Surrogate-model predictions

| formula | theory | remark | work of separation [J/m2] |
|---|---|---|---|
| P63/mmc La(0001) on P63/mmc RhTe(10-10) | ML-predicted r2SCAN+rVV10 | - | 2.7 |
| Al(111) coating on bixbyite-structured Sc2O3(110) | ML-predicted r2SCAN+rVV10 | this method failed a lab check: a work of adhesion's change between two substrates | 1.2 |
| orthorhombic Pd7Se4(010) on an orthorhombic Cu3Sn(001) substrate | ML-predicted r2SCAN+rVV10 | - | 2.1 |
| cubic Ba3SnO(100) on an orthorhombic Nb3B4(101) substrate | ML-predicted r2SCAN+rVV10 | - | 2.2 |
| rhombohedral Zr3O(0001) on a trigonal Ta2C(0001) substrate | ML-predicted r2SCAN+rVV10 | - | 5.1 |
| orthorhombic Ta5B6(010) on a monoclinic Nb2Se(100) substrate | ML-predicted r2SCAN+rVV10 | - | 3.6 |
| trigonal Sb2Te(0001) on a hexagonal Hf2S(0001) substrate | ML-predicted r2SCAN+rVV10 | - | 2 |
| P63/mmc Ti2InN(0001) on P42/n Zr3Ge(100) | ML-predicted r2SCAN+rVV10 | - | 3.6 |
| Sr(111) coating on MnP-structured NiSi(011) | ML-predicted r2SCAN+rVV10 | this method has passed no lab check, and failed one on pairs that react | 2.2 |
| Fm-3m CoSi2(111) on P63/mmc Ti(0001) | ML-predicted r2SCAN+rVV10 | - | 4.4 |
| fcc Al(111) on a cubic Cu3TaSe4(110) substrate | ML-predicted r2SCAN+rVV10 | this method failed a lab check: work of separation | 0.8 |
| fcc Ag(110) on a trigonal AgScSe2(10-10) substrate | ML-predicted r2SCAN+rVV10 | this method failed a lab check: work of separation | 1 |
| cubic LaCd(110) on a tetragonal BaTiO3(110) substrate | ML-predicted r2SCAN+rVV10 | this method failed a lab check: work of separation | 2.3 |
| γ′-Cu3Al(100) on an orthorhombic RuP2(010) substrate | ML-predicted r2SCAN+rVV10 | this method failed a lab check: work of separation | 2.5 |
| Ga(010) on PdSi(111) (MnP structure) | ML-predicted r2SCAN+rVV10 | this method has passed no lab check, and failed one on pairs that react | 2 |
| C15 MgCu2(111) on a cubic TiRu(111) substrate | ML-predicted r2SCAN+rVV10 | - | 3.4 |
| orthorhombic V3B4(001) on a hexagonal LiO(10-10) substrate | ML-predicted r2SCAN+rVV10 | this method failed a lab check: work of separation | 5 |
| tetragonal CuGaSe2(101) on a tetragonal MnO2(110) substrate | ML-predicted r2SCAN+rVV10 | - | 1.2 |
| rhombohedral RbDyO2(0001) on a rhombohedral B6P(01-12) substrate | ML-predicted r2SCAN+rVV10 | - | 0.4 |
| D03 Fe3Si(100) on a cubic NaCl(100) substrate | ML-predicted r2SCAN+rVV10 | this method failed a lab check: work of separation | 0.5 |
| hexagonal Pd2Si(10-10) on a hexagonal CrSb(10-10) substrate | ML-predicted r2SCAN+rVV10 | - | 2.1 |
| cubic GaP(110) on an α-SrTa2O6(001) substrate | ML-predicted r2SCAN+rVV10 | - | 0.6 |
| trigonal Sb2Te(0001) on a tetragonal CoPt(001) substrate | ML-predicted r2SCAN+rVV10 | - | 2.3 |
| Pu2C3-type Y2C3(100) on a cubic SrS(100) substrate | ML-predicted r2SCAN+rVV10 | this method failed a lab check: work of separation | 0.8 |
| P63/mmc MnBi(10-10) on Pm-3m VRh3(110) | ML-predicted r2SCAN+rVV10 | - | 3.1 |
| cubic YPd3(111) on a rock-salt ThSe(100) substrate | ML-predicted r2SCAN+rVV10 | - | 2.1 |
| Immm Nb3B4(001) on Pm-3m TiRe(100) | ML-predicted r2SCAN+rVV10 | - | 5.4 |
| cubic HfB12(111) on a cubic FeNi3(111) substrate | ML-predicted r2SCAN+rVV10 | - | 5.7 |
| α-Ti3AlC2(0001) on a tetragonal SrTiN2(001) substrate | ML-predicted r2SCAN+rVV10 | this method failed a lab check: work of separation | 1.2 |
| monoclinic As2Te3(201) on a tetragonal ZnF2(100) substrate | ML-predicted r2SCAN+rVV10 | - | 0.3 |
| cubic InAs(110) on a tetragonal Bi2O2Se(103) substrate | ML-predicted r2SCAN+rVV10 | - | 0.7 |
| Pt(111) coating on orthorhombic perovskite-structured NaTaO3(010) | ML-predicted r2SCAN+rVV10 | this method failed a lab check: a work of adhesion's change between two substrates | 0.9 |